{"formula": "Cs6GaAs3", "sg": "P-1", "xc": "ML-r2SCAN meta-GGA", "me* (DOS) [m0]": 0.27}